# Predictions of a model fitted to DFT for known or invented materials

ML-r2SCAN+rVV10 predicts that amorphous Ti31S13Se56 (remark: a learned potential made the glass) has an elastic modulus (E) of 39.5 GPa.

ML-DFT (r2SCAN) gives glassy Co79Hf13B8 (remark: a learned potential made the glass; the modulus is about 15% above a fully relaxed glass's) an elastic modulus (E) of 151 GPa.

ML-r2SCAN+rVV10 predicts that Sb51C32N17 glass (2.272 g/cm3) (remark: a learned potential made the glass) has an elastic modulus (E) of 61 GPa.

ML-r2SCAN+rVV10 gives Si0.5La0.39Zr0.11O0.999N0.538 glass (remark: a learned potential made the glass) an elastic modulus (E) of 100 GPa.

ML-r2SCAN+rVV10 predicts that amorphous Co64Y26Si10 oxide (remark: a learned potential made the glass) has an elastic modulus (E) of 100 GPa.

ML-r2SCAN+rVV10 predicts that (SnO2)0.864(Ga2O3)0.08(In2O3)0.057 glass (remark: a learned potential made the glass) has an elastic modulus (E) of 128 GPa.

ML-r2SCAN+rVV10 gives (La2O3)0.369(SiO2)0.539(In2O3)0.05(PbO)0.043 glass (remark: a learned potential made the glass) an elastic modulus (E) of 76 GPa.

ML-DFT (r2SCAN) gives amorphous Ta22Sc42Al26W10 (remark: a learned potential made the glass; the modulus is about 15% above a fully relaxed glass's) an elastic modulus (E) of 94 GPa.

ML-r2SCAN+rVV10 predicts that amorphous Sc58Si42 oxynitride with 22% N (remark: a learned potential made the glass) has an elastic modulus (E) of 124 GPa.

ML-r2SCAN+rVV10 gives Ta0.38Si0.37Ti0.25O0.876N0.876 glass (remark: a learned potential made the glass) an elastic modulus (E) of 141 GPa.

ML-DFT (r2SCAN) predicts that amorphous P35Mg65 (remark: a learned potential made the glass; the modulus is about 15% above a fully relaxed glass's) has an elastic modulus (E) of 60 GPa.

ML-r2SCAN+rVV10 predicts that (La2O3)0.42(Nb2O5)0.29(Ta2O5)0.29 glass (remark: a learned potential made the glass) has an elastic modulus (E) of 80 GPa.